1. monolayer SnO in contact with Au(110): ML-r²SCAN+rVV10 unrelaxed work of adhesion 1.25 J/m²
2. monolayer Sb$_{2}$Te$_{3}$ in contact with Ru(0001): ML-r²SCAN+rVV10 unrelaxed work of adhesion 1.99 J/m²
3. monolayer InSe in contact with W(110): ML-r²SCAN+rVV10 unrelaxed work of adhesion 4.24 J/m²
4. monolayer SnO in contact with VTe$_{2}$: ML-r²SCAN+rVV10 unrelaxed work of adhesion 0.23 J/m²
5. monolayer arsenene on Pt(111): ML-r²SCAN+rVV10 unrelaxed work of adhesion 1.91 J/m²
6. monolayer MoSSe (Se side down) in contact with VS$_{2}$: ML-r²SCAN+rVV10 unrelaxed work of adhesion 0.35 J/m²
7. monolayer HfSe$_{2}$ in contact with Cr(110): ML-r²SCAN+rVV10 unrelaxed work of adhesion 1.88 J/m²
8. monolayer PtTe$_{2}$ in contact with IrO$_{2}$(110): ML-r²SCAN+rVV10 unrelaxed work of adhesion 1.19 J/m²